formula, symmetry, theory, estimated band gap [eV]
Na3ZnO4, P2/c, ML-HSE, 1.96